formula & method & remark & work of separation [J/m²] \\
\hline
Si3N4(0001) (β-silicon nitride type) with a Cu3Au(111) overlayer & ML-r²SCAN+rVV10 & this method failed a lab check & 1.56 \\
ZrO2(101) (tetragonal zirconia type) with a Bi(0001) overlayer & ML-r²SCAN+rVV10 & this method failed a lab check & 0.34 \\
Mo(110) on Sn-ended Zr2SnC(0001) (211 MAX structure) & ML-r²SCAN+rVV10 & this method failed a lab check & 3.55 \\
β-YF3-type YF3(111) with a Cu3Au(111) overlayer & ML-r²SCAN+rVV10 & this method failed a lab check & 0.53 \\
orthorhombic perovskite-type NaTaO3(010) with a Cd(0001) overlayer & ML-r²SCAN+rVV10 & this method failed a lab check & 0.45 \\
fluorite-type CoSi2(111) with a Ti(0001) overlayer & ML-r²SCAN+rVV10 & this method failed a lab check & 4.63 \\
γ-LiAlO2-type LiAlO2(100) with a K(110) overlayer & ML-r²SCAN+rVV10 & this method failed a lab check & 0.20 \\
tugarinovite-type WO2(100) with a CuAu(101) overlayer & ML-r²SCAN+rVV10 & this method failed a lab check & 1.39 \\
Pd(001) on N-ended Ta2N(11−21) (ε-Fe2N structure) & ML-r²SCAN+rVV10 & this method failed a lab check & 3.17 \\
ZrO2(210) (polar orthorhombic hafnia type) with a Sc(0001) overlayer & ML-r²SCAN+rVV10 & this method failed a lab check & 2.27 \\
CuAu(101) on ScB2(10−11) (aluminium diboride structure) & ML-r²SCAN+rVV10 & this method failed a lab check & 2.78 \\
Al2O3(11−20) (corundum type) with a Cu3Au(111) overlayer & ML-r²SCAN+rVV10 & this method failed a lab check & 1.03 \\
CuAl2-type Ta2Si(112) with a Sc(0001) overlayer & ML-r²SCAN+rVV10 & this method failed a lab check & 3.62 \\
RuAl(110) on TaN-ended TaN(10−11) (tungsten carbide structure) & ML-r²SCAN+rVV10 & this method failed a lab check & 3.67 \\
Zr(0001) on LiGaO2(100) (β-NaFeO2 structure) & ML-r²SCAN+rVV10 & this method failed a lab check & 3.30 \\
TaN-terminated ε-Fe2N-type Ta2N(11−21) with a Hf(0001) overlayer & ML-r²SCAN+rVV10 & this method failed a lab check & 4.24 \\